Properties predicted by machine learning:

Rb2LiGdH6 (Fm-3m) by ML-r2SCAN+rVV10 shifted to the HSE06 gap => refractive index at 589 nm 1.9
Ca2Al2Hf2O9 (Pbcn), La_{Ca} by ML-r2SCAN with HSE06 band edges (remark: further charges may be stable) => transition level below conduction band (+1/0) 0.9 eV
CuMg14NiO16 (Pmmm) by ML-r2SCAN+U => elastic constant (C66) 149 GPa
Sc2Ta3Tl9Te6S9 (P4mm) by ML-r2SCAN+rVV10 shifted to the HSE06 gap => direct absorption at 589 nm 1 per μm
MgB7 (001) on a cubic LaAlO3 (110) substrate by ML-r2SCAN+rVV10 => interface dipole 1.0 eV
SrMgSb4O12 (P-31m) by ML-r2SCAN shifted to the HSE06 gap => birefringence at long wavelengths 0.05
interface between Bi (0001) and Ti-terminated Ti5Si3 (10−11) by ML-r2SCAN+rVV10 (remark: this method failed a lab check) => work of adhesion (at most twice the metal's surface energy) 0.6 J/m²
titanite-type CaAlTaO5 by ML-r2SCAN meta-GGA => strongest infrared line 553 cm-1
Al4Ga3Ni3Ge (P-43m) by ML-r2SCAN meta-GGA => Young's modulus 150 GPa
Si15CS32 (I-4) by ML-r2SCAN meta-GGA => formation energy with spin-orbit coupling -0.7 eV/atom
Mo2IrPt (Pmm2) by ML-r2SCAN meta-GGA => density 16 g/cm³
Ba3IrO6 (P21/c), (10-1) surface plane, from the bulk band edges by ML-HSE06 hybrid DFT => electron affinity 3.3 eV